Surrogate-model predictions

{"formula": "sapphire (Al2O3)", "case": "La on Al's site next to interstitial Cu", "xc": "estimated HSE06", "remark": "shallow levels aren't counted", "thermodynamic charge transition level (+3/+2) from the valence band [eV]": 0.93}